Estimated by a model fitted to DFT

ML-predicted HSE06 gives the La_Ga-Si_As complex in zinc-blende GaAs in F-43m (remark: shallow levels aren't counted) a thermodynamic 0/-1 level above the valence band of 0.25 eV.
surrogate HSE06 predicts that substitutional phosphorus on the nitrogen sublattice paired with a sodium interstitial in orthorhombic Si2N2O (remark: shallow levels aren't counted) has a (+1/-1) level measured from the valence band maximum of 4.95 eV.
estimated HSE06 gives a C atom occupying a N site next to Sr at a Ga site in wurtzite GaN in P63mc (remark: shallow levels aren't counted) a thermodynamic charge transition level (-1/-2) from the valence band of 2.38 eV.
surrogate HSE06 predicts that the Sr_Al-Li_i complex in α-Al2O3 (remark: shallow levels aren't counted) has a +1/0 level, VBM-referenced of 0.89 eV.